Surrogate-model predictions

formula & theory & remark & result \\
\hline
I4/mcm Pt$_{3}$Ge (101)/Pnma YFeO$_{3}$ (110) stack & ML-predicted r²SCAN+rVV10 & this method failed a lab check: work of separation & ideal work of separation (W$_{sep}$) 1.95 J m-2 \\
Pm-3n V3Ge(110) on C2/c GdNbO4(110) & ML-predicted r²SCAN+rVV10 & this method failed a lab check: work of separation & ideal work of separation (W$_{sep}$) 2.04 J m-2 \\
I4$_{1}$md TaAs (001)/P$\bar{4}$3m Cu$_{3}$NbSe$_{4}$ (100) stack & ML-predicted r²SCAN+rVV10 & this method failed a lab check: work of separation & ideal work of separation (W$_{sep}$) 0.56 J m-2 \\
P$\bar{3}$m1 Sb$_{2}$Te (0001)/Cmcm Hf$_{3}$AlN (001) stack & ML-predicted r²SCAN+rVV10 & - & ideal work of separation (W$_{sep}$) 1.87 J m-2 \\
Fm-3m K2O(111) on Pna21 ZnGeN2(010) & ML-predicted r²SCAN+rVV10 & - & ideal work of separation (W$_{sep}$) 0.58 J m-2 \\
Cmcm CrB (010)/P2$_{1}$/c MoO$_{2}$ (010) stack & ML-predicted r²SCAN+rVV10 & - & ideal work of separation (W$_{sep}$) 3.02 J m-2 \\
interface between Pt$_{3}$Sn (111) and MoN-terminated MoN (11$\bar{2}$0) & ML-predicted r²SCAN+rVV10 & this method has passed no lab check, and failed one on pairs that react & separation work 2.9 J m-2 \\
Im$\bar{3}$m Fe (111)/Fm$\bar{3}$m Rh$_{2}$P (111) stack & ML-predicted r²SCAN+rVV10 & - & ideal work of separation (W$_{sep}$) 4.35 J m-2 \\
I4/mmm MoSi$_{2}$ (101)/Fm$\bar{3}$m CaF$_{2}$ (110) stack & ML-predicted r²SCAN+rVV10 & this method failed a lab check: work of separation & ideal work of separation (W$_{sep}$) 0.53 J m-2 \\
P4$_{2}$/nmc ZrO$_{2}$ (101)/P$\bar{4}$m2 InGaSb$_{2}$ (112) [zincblende (110)] stack & ML-predicted r²SCAN+rVV10 & - & ideal work of separation (W$_{sep}$) 0.55 J m-2 \\
Pm$\bar{3}$m NbO (100)/P4/nmm CuMnAs (001) stack & ML-predicted r²SCAN+rVV10 & - & ideal work of separation (W$_{sep}$) 3.26 J m-2 \\
Cmcm YSi (010)/P4$_{2}$/mnm MgTa$_{2}$O$_{6}$ (101) stack & ML-predicted r²SCAN+rVV10 & this method failed a lab check: work of separation & ideal work of separation (W$_{sep}$) 1.39 J m-2 \\